# Learned estimates of DFT results for known or invented materials (not calculations)

With ML-r2SCAN, we obtain for TiNb3Ga2C2 (11-20) (space group P3m1) a surface energy of 2.4 J/m2. With ML-HSE06, we obtain for Ru_{O} in Ti3SiO8 (space group C2) (remark: further charges may be stable) a transition level above valence band (0/-1) of 3.3 eV.